formula & space group & case & method & remark & result \\
\hline
a-Nb0.9Zr0.1O0.445N1.336 & - & - & ML-r2SCAN & a learned potential made the glass & static dielectric constant 32 \\
Mg3Sb2(11-1) slab & P2/m & - & ML-r²SCAN+rVV10 & - & ionization energy 4.3 eV \\
PdNi4Ge3 & Amm2 & - & ML-r2SCAN & - & predicted band gap 0.0 eV \\
amorphous Ca51P34Al15 oxide & - & - & ML-r²SCAN+rVV10 & a learned potential made the glass & formation energy -3.1 eV/atom \\
Ni69Zn24P7 metallic glass & - & - & ML-r2SCAN & a learned potential made the glass & formation energy -0.1 eV/atom \\
alumotantite (TaAlO4) & - & Sc substitutional on Al (Sc_Al) & an ML model of the study of a defect (r²SCAN, against HSE06's band edges, with one trapped carrier's self-interaction removed) & further charges may be stable & defect's formation energy in mid-gap, under the growth that favours it 0.8 eV \\
Zr2Ni(110) (I4/mcm)/GaSb(100) (F-43m) interface & - & - & ML-r²SCAN+rVV10 with HSE06 band edges & this method failed a lab check & electron barrier 0.5 eV \\
Ge0.8125Si0.1875/Sn0.125Si0.875 interface on a (001) Ge0.875Sn0.125 substrate & - & - & ML-HSE06 + spin-orbit coupling & this method failed a lab check & electron barrier from the first layer into the second -0.4 eV \\
Ga3V4Ti2N3 & C2/c & - & ML-r2SCAN & - & predicted band gap 0.0 eV \\
a-Ga34Sb5Si61 & - & - & ML-r²SCAN+D3 & a learned potential made the glass & predicted gap without tail states 1.7 eV \\
BaCa14Y & Amm2 & - & ML-r2SCAN & - & plasma frequency 1.8 eV \\
ordered AuMg1.5Zn0.5 & Fmmm & - & ML-r2SCAN & - & predicted band gap 0.0 eV \\
Y4MgSb4Te & I4/mmm & - & ML-PBEsol & - & predicted band gap 0.0 eV \\
ScYLa2S6 & P21/c & Y antisite on the S site (Y_S), Δμ at the growth limit of lowest defect ΔHf & ML-r²SCAN+rVV10 with HSE06 band edges & further charges may be stable & formation energy with Fermi level in mid gap 2.2 eV \\
PtPd2Ti3BN2(201) slab & P2/m & - & ML-r2SCAN & - & adsorption energy of F by r2SCAN -1.9 eV \\
BaCuP2O8 & C2/m & at a temperature of 300 K & ML-r2SCAN & - & isotopically pure lattice thermal conductivity 2.4 W/(m K) \\
amorphous Sb14Ge8Te69S9 & - & - & ML-HSE06 & a learned potential made the glass & predicted gap without tail states 1.3 eV \\
PdGa5 on a Si(111) substrate & - & - & ML-r²SCAN with HSE06 band edges & this method failed a lab check & electron barrier 0.7 eV \\
MoIrSb4N6O6F26 & P1 & - & ML-r²SCAN+rVV10 & - & formation energy -1.8 eV/atom \\
GaSb0.3125As0.6875/AlSb interface on a (001) InP substrate & - & - & ML-HSE06 + spin-orbit coupling & this method failed a lab check & hole barrier from the first layer into the second -0.1 eV \\
a-Nb37Te29S34 & - & - & ML-r²SCAN+rVV10 & a learned potential made the glass & density 5.3 g/cm³ \\
Y2O2Te & I4/mmm & Y vacancy defect (Vac_Y) & ML-HSE06 & further charges may be stable & transition level above valence band (0/-1) 0.0 eV \\
Rh3Mo & P-6m2 & Mo–Rh antisite pair, charge: 0 & ML-r2SCAN & - & energy to exchange two nearby atoms 0.3 eV \\
Ac2CdBr8 & C2/m & - & ML-r²SCAN+rVV10 & - & mean electron effective mass 0.7 m_e \\